Estimates from a network trained on simulations for known or invented materials (not calculations)

ML-DFT (r2SCAN) predicts that a (0001)-oriented Sn3GeBr8 surface (space group R-3m) has an ionisation energy of 6.35 eV. ML-r²SCAN+rVV10 predicts that RuS3NCl2 (space group P21) has a hole eff. mass of 6.1 m₀. ML-DD-RSH-CAM with spin-orbit coupling predicts that Ca2Si4Sn3Se12S3 (space group I-4) has a predicted bandgap energy of 2.33 eV. ML-DFT (r2SCAN) predicts that RuRh2Pt (space group P4/mmm) has a predicted bandgap energy of 0.00 eV. ML-DFT (r2SCAN) gives PdAs2O6 (space group Pmna) a hole eff. mass of 6.1 m₀. ML-DFT (r2SCAN) predicts that Ni12AlRh3 (space group P4/mmm) has a formation enthalpy of -0.09 eV atom⁻¹. ML-r²SCAN+U predicts that a (11-20)-oriented K3U2ZrO9 surface (space group P3m1) has an ionisation energy of 4.85 eV. ML-r²SCAN+rVV10 predicts that P6/mmm HfB2(10-11) on Pm-3m LaAlO3(100) (remark: this method failed a lab check) has a work per unit area to separate the interface into two free surfaces of 1.88 J/m². ML-r²SCANh predicts that Eu4CdGeS8 (space group P-1) has a static relative permittivity of 14.5. ML-r²SCAN+rVV10 with HSE06 band edges predicts that the rhombohedral La4Ti3O12 (0001)/cubic cadmium sulfide (110) interface has a valence band offset Ev(La4Ti3O12) − Ev(CdS) of -1.15 eV. ML-DFT (r2SCAN) gives the dilute limit of Y doping in fcc Pd a solution enthalpy referenced to the pure solute element of -3.40 eV. ML-DFT-PBEsol gives PtCu5Au4 (space group P4/mmm) a rigidity modulus of 44.4 GPa. ML-DFT (r2SCAN) predicts that a (10-2)-oriented K4CeZn2TeH9 surface (space group P-1) (from the bulk band edges) has an ionisation energy of 3.02 eV. ML-DFT (r2SCAN) gives a (100)-oriented Ta3PtN surface (space group P4/mmm) a WF of 3.99 eV. ML-DFT (r2SCAN) gives La3Ag8Al (space group R3m) a predicted bandgap energy of 0.00 eV. ML-DFT (r2SCAN) gives the (Sb_Ba + Ba_Sb) defect complex in BaSb2O6 (space group P-31m) (charge: 0) a close anti-site pair energy of 7.79 eV.